At the ML-r²SCAN+rVV10 level, HgCd4Ca3Se8 (P-4m2, No. 115) (at T = 300 K) shows a lattice thermal conductivity κ_pure of isotopically pure material of 1.05 W m⁻¹ K⁻¹. At the ML-r²SCAN+rVV10 level, Ba11Zr2As10 (P42/nmc) (temperature: 300) shows an isotope-pure κph at T = 300 K, averaged over directions (BTE, r2SCAN) of 0.87 W m⁻¹ K⁻¹. According to ML-r²SCAN+rVV10, KMnPb2Br2Cl7 (P21/c) (at 300 K) has a lattice thermal conductivity κ_pure of isotopically pure material of 0.46 W m⁻¹ K⁻¹. According to ML-r2SCAN, Bi6Ga12HgCs4P4 (I-42m, No. 121) has an isotope-pure κph at T = 300 K, averaged over directions (BTE, r2SCAN) of 1.36 W m⁻¹ K⁻¹. At the ML-r2SCAN level, Sr2Ba3Si2N6 (C2/c, No. 15) (at T = 300 K) shows a lattice thermal conductivity κ_pure of isotopically pure material of 2.14 W m⁻¹ K⁻¹. According to ML-r²SCAN+rVV10, DyO2H2Cl (P21/m, No. 11) (at T = 300 K) has a lattice thermal conductivity κ_pure of isotopically pure material of 5.3 W m⁻¹ K⁻¹. At the ML-r²SCAN+U level, FeMn2O5 (C2/c, No. 15) (at T = 300 K) shows a lattice thermal conductivity κ_pure of isotopically pure material of 8.5 W m⁻¹ K⁻¹. At the ML-r2SCAN level, CoY3Se6 (R-3, No. 148) (temperature: 300) shows an isotope-pure κph at T = 300 K, averaged over directions (BTE, r2SCAN) of 2.39 W m⁻¹ K⁻¹.